* amorphous Zn43Si41Ga16 oxide: ML-r2SCAN with HSE06's shift (remark: a learned potential made the glass; this method failed a lab check) estimated Tauc gap 3.96 eV
* amorphous Co36Si32B32 oxide: ML-r2SCAN with HSE06's shift (remark: a learned potential made the glass; this method failed a lab check) estimated Tauc gap 4.55 eV
* a-In-B-O-N (cation ratio In:B = 77:23, N/(N+O) = 0.5): ML-r2SCAN with HSE06's shift (remark: a learned potential made the glass; this method failed a lab check) estimated Tauc gap 1.90 eV
* a-InSiWOx (In:Si:W = 64:30:6): ML-r2SCAN with HSE06's shift (remark: a learned potential made the glass; this method failed a lab check) estimated Tauc gap 3.39 eV
* a-HfWBiOx (Hf:W:Bi = 71:17:12): ML-r2SCAN with HSE06's shift (remark: a learned potential made the glass; this method failed a lab check) estimated Tauc gap 4.04 eV
* a-Y-Al-Si-O-N (cation ratio Y:Al:Si = 52:42:6, N/(N+O) = 0.08): ML-r2SCAN with HSE06's shift (remark: a learned potential made the glass; this method failed a lab check) estimated Tauc gap 4.82 eV
* amorphous Ni90Zr10 oxide: ML-r2SCAN with HSE06's shift (remark: a learned potential made the glass; this method failed a lab check) estimated Tauc gap 4.07 eV
* a-HfYOx (Hf:Y = 98:2): ML-r2SCAN with HSE06's shift (remark: a learned potential made the glass; this method failed a lab check) estimated Tauc gap 5.46 eV
* a-AlPSiOx (Al:P:Si = 53:26:21): ML-r2SCAN with HSE06's shift (remark: a learned potential made the glass; this method failed a lab check) estimated Tauc gap 6.74 eV
* amorphous Ge38Se55Te7: ML-r2SCAN with HSE06's shift (remark: a learned potential made the glass; this method failed a lab check) estimated Tauc gap 1.19 eV
* a-KSiZrOx (K:Si:Zr = 49:42:9): ML-r2SCAN with HSE06's shift (remark: a learned potential made the glass; this method failed a lab check) estimated Tauc gap 5.57 eV
* a-Ge–Te–S (17 at.% Ge, 15 at.% Te and 68 at.% S): ML-r2SCAN with HSE06's shift (remark: a learned potential made the glass; this method failed a lab check) estimated Tauc gap 1.60 eV
* a-Sb–Te–Se (38 at.% Sb, 21 at.% Te and 41 at.% Se): ML-r2SCAN with HSE06's shift (remark: a learned potential made the glass; this method failed a lab check) estimated Tauc gap 1.00 eV
* a-Ge–Sb–Se–S (7 at.% Ge, 25 at.% Sb, 58 at.% Se and 10 at.% S): ML-r2SCAN with HSE06's shift (remark: a learned potential made the glass; this method failed a lab check) estimated Tauc gap 1.48 eV
* a-Al-Si-O-N (cation ratio Al:Si = 71:29, N/(N+O) = 0.41): ML-r2SCAN with HSE06's shift (remark: a learned potential made the glass; this method failed a lab check) estimated Tauc gap 4.86 eV
* a-In–Ge–Se (4 at.% In, 34 at.% Ge and 62 at.% Se): ML-r2SCAN with HSE06's shift (remark: a learned potential made the glass; this method failed a lab check) estimated Tauc gap 1.38 eV
* amorphous S52Ge28Co12B8 oxide: ML-r2SCAN with HSE06's shift (remark: a learned potential made the glass; this method failed a lab check) estimated Tauc gap 5.02 eV
* a-BTiMgOx (B:Ti:Mg = 58:23:19): ML-r2SCAN with HSE06's shift (remark: a learned potential made the glass; this method failed a lab check) estimated Tauc gap 4.41 eV
* a-InZnWSnOx (In:Zn:W:Sn = 45:28:15:12): ML-r2SCAN with HSE06's shift (remark: a learned potential made the glass; this method failed a lab check) estimated Tauc gap 3.04 eV
* amorphous Al82Ge18 oxide: ML-r2SCAN with HSE06's shift (remark: a learned potential made the glass; this method failed a lab check) estimated Tauc gap 4.85 eV
* a-Si-B-Mg-Y-O-N (cation ratio Si:B:Mg:Y = 68:15:10:7, N/(N+O) = 0.62): ML-r2SCAN with HSE06's shift (remark: a learned potential made the glass; this method failed a lab check) estimated Tauc gap 4.68 eV
* amorphous B60Zr25La15 oxide: ML-r2SCAN with HSE06's shift (remark: a learned potential made the glass; this method failed a lab check) estimated Tauc gap 5.79 eV
* amorphous Ti57Mo35La8 oxynitride with 15% N: ML-r2SCAN with HSE06's shift (remark: a learned potential made the glass; this method failed a lab check) estimated Tauc gap 3.46 eV
* a-TaNbYOx (Ta:Nb:Y = 75:16:9): ML-r2SCAN with HSE06's shift (remark: a learned potential made the glass; this method failed a lab check) estimated Tauc gap 4.49 eV
* a-Ge–Se (58 at.% Ge and 42 at.% Se): ML-r2SCAN with HSE06's shift (remark: a learned potential made the glass; this method failed a lab check) estimated Tauc gap 0.61 eV
* a-Ge–As–Se–S (45 at.% Ge, 17 at.% As, 19 at.% Se and 19 at.% S): ML-r2SCAN with HSE06's shift (remark: a learned potential made the glass; this method failed a lab check) estimated Tauc gap 0.79 eV
* a-Si-P-O-N (cation ratio Si:P = 95:5, N/(N+O) = 0.35): ML-r2SCAN with HSE06's shift (remark: a learned potential made the glass; this method failed a lab check) estimated Tauc gap 5.40 eV
* a-LaSiZrOx (La:Si:Zr = 47:45:8): ML-r2SCAN with HSE06's shift (remark: a learned potential made the glass; this method failed a lab check) estimated Tauc gap 5.95 eV
* amorphous tellurium zirconium silicon oxide (Zr/(Te+Zr+Si) = 0.27, Si/(Te+Zr+Si) = 0.12): ML-r2SCAN with HSE06's shift (remark: a learned potential made the glass; this method failed a lab check) estimated Tauc gap 3.80 eV
* a-Al-Zr-Hf-Si-O-N (cation ratio Al:Zr:Hf:Si = 67:21:7:5, N/(N+O) = 0.46): ML-r2SCAN with HSE06's shift (remark: a learned potential made the glass; this method failed a lab check) estimated Tauc gap 3.81 eV
* a-As–S (8 at.% As and 92 at.% S): ML-r2SCAN with HSE06's shift (remark: a learned potential made the glass; this method failed a lab check) estimated Tauc gap 2.44 eV
* a-GeCaAlTaOx (Ge:Ca:Al:Ta = 58:19:17:6): ML-r2SCAN with HSE06's shift (remark: a learned potential made the glass; this method failed a lab check) estimated Tauc gap 4.78 eV